Estimates, from a fitted model

# ML-estimated static relative permittivity; ML-estimated Debye temperature Θ_D [K]; ML-estimated volume modulus [GPa]; ML-estimated band-gap energy [electronvolts]; ML-estimated enthalpy of formation ΔH_f [eV/atom]
MnFeCuO4 (Pnma): 16.8 459 146 1.2 -1.6
Mg0.76Zn0.24O: 11.6 775 160 5.7 -2.8
HN3: 3.85 270 9.3 5.2 0.43
Sb2(SO4)(MnO3)2: 9.4 402 87 3.2 -1.8
Sr3CaNb2O9: 32.8 464 124 3.9 -3.2
Y0.9Yb0.1Cl3: 6.2 199 19.7 5.7 -2.6
Sr2FeSi2O7: 8.7 457 101 3.7 -3.1
Ba0.19Sr0.81TiO3: 507 494 157 3.3 -3.5
Cs2Cu3Cl8: 6.1 158 15.0 2.1 -1.3
Eu2SiB2O8: 10.2 551 162 3.7 -3.2
Fe3Re8O31: 7.3 249 33.0 2.2 -1.6
CoTi0.2Ru0.8O3: 20.0 497 219 0.63 -1.5
Si3(AlO3)4: 6.2 796 153 8.8 -3.3
Ba2YNb0.9Ta0.1Ce0.016O6.032: 42.5 452 146 3.8 -3.4
Ca4NdSm3O10: 20.8 427 116 5.1 -3.5
Sr3Ag8Ge3Bi2Te16: 24.4 157 35.0 0.60 -0.46